crystal & space group & functional & modulus of rigidity (G) [GPa] \\
\hline
La4SeS2 & R-3m & ML-r²SCAN+rVV10 & 28.4 \\
Mg$_{2}$AlIn$_{4}$Cu$_{2}$ & Cmcm & ML-r²SCAN & 23.7 \\
cerium carbodiimide & C2/m & ML-r²SCAN & 32.1 \\
In$_{5}$NSe & F-43m & ML-r²SCAN & 10.6 \\
RhPt$_{3}$Sb$_{4}$ & P2/m & ML-r²SCAN & 39.8 \\
Sc$_{7}$Nb$_{7}$AlVZn$_{32}$ & P-3m1 & ML-r²SCAN & 64 \\
In$_{14}$BiSb & I-43m & ML-r²SCAN & 6.5 \\
Ba$_{11}$Sr$_{4}$AgO$_{16}$ & P-62c & ML-r²SCAN & 34.4 \\